Approximate values: calculated results with some random noise added.

Modelling diffusion of gallium-site zinc via gallium vacancies in GaSb (gallium antimonide) (-4 charge state) (remark: The guest and the vacancy have formal charges of one sign, so they may repel, and be kept together only by the definition) with approximate r2SCAN, one finds that the migration barrier in all three dimensions is 1.71 eV.
The value we adopt for the approximate HSE06 migration energy in the (0 0 1) plane of migration of the silver interstitial in hexagonal lanthana (+1 charge state) is 0.56 eV.
For diffusion of titanium-site strontium via titanium vacancies in anatase titanium dioxide (-6 charge state) (remark: The guest and the vacancy have formal charges of one sign, so they may repel, and be kept together only by the definition), approximate r2SCAN gives the migration barrier along [1 0 0] as about 1.39 eV.
The entry for As migration by the interstitial mechanism in HfSiO4 (I41/amd, zircon-type, charge -1) records the approximate r2SCAN migration barrier along [0 0 1] as about 0.59 eV.
The approximate HSE06 number for the migration energy in the (0 0 1) plane of migration of the antimony interstitial in hexagonal lanthana (+5 charge state) is 2.46 eV.
According to approximate HSE06, the migration barrier in all three dimensions for migration of the silver interstitial in zincblende zinc sulphide (+1 charge state) equals about 0.36 eV.
Question: For migration of the boron interstitial in tetragonal tin monoxide (+1 charge state) (remark: r2SCAN's barrier changed by +0.57 eV from the smaller supercell to the larger, so it may not be converged in the cell's size), what is the migration energy in the (0 0 1) plane in approximate HSE06? Answer: 1.18 eV.
Method: approximate HSE06; property: migration barrier along [0 0 1]; structure: diffusion of zirconium-site lanthanum via zirconium vacancies in monoclinic zirconium dioxide (-5 charge state); value: about 3.03 eV.
Estimated migration barrier along [0 0 1] for migration of the tin interstitial in α-quartz silica (+2 charge state) (remark: The lowest form's or the saddle's largest moves, in the smaller cell and then in HSE06, add up to over 0.8 Å, so HSE06's value is less sure) (approximate r2SCAN): 0.2 eV.
With approximate HSE06, the migration barrier in all three dimensions for migration of the sulfur interstitial in corundum aluminum oxide (-2 charge state) is about 2.10 eV.
For the migration energy in the (0 0 1) plane for Sn migration by the interstitial mechanism in AlN (P63mc, wurtzite, charge +4) (remark: r2SCAN's barrier changed by -0.40 eV from the smaller supercell to the larger, so it may not be converged in the cell's size; In r2SCAN a form with the displaced host atom further from the guest, or the host further rearranged, lies up to 0.5 eV below the lowest compact form), the approximate HSE06 value is 2.41 eV.
Method: approximate HSE06; property: migration energy in the (0 0 1) plane; structure: diffusion of yttrium-site gallium via yttrium vacancies in rhombohedral yttrium oxyfluoride (-3 charge state); value: about 2.91 eV.
In the approximate r2SCAN description of H migration by the interstitial mechanism in Al2O3 (C2/m, θ-phase, charge -1), the migration barrier along [0 1 0] is about 1.7 eV.
Entry for In migration by the vacancy mechanism in ZrN (Fm-3m, rock-salt, on Zr's site, paired with a vacancy of Zr): approximate r2SCAN migration barrier in all three dimensions = about 4.41 eV.
At the approximate HSE06 level, the migration barrier in all three dimensions for Au migration by the interstitial mechanism in Y3Al5O12 (Ia-3d, garnet, charge -1) (remark: r2SCAN's barrier changed by +0.37 eV from the smaller supercell to the larger, so it may not be converged in the cell's size; In r2SCAN a form with the displaced host atom further from the guest, or the host further rearranged, lies up to 0.9 eV below the lowest compact form) is about 1.50 eV.
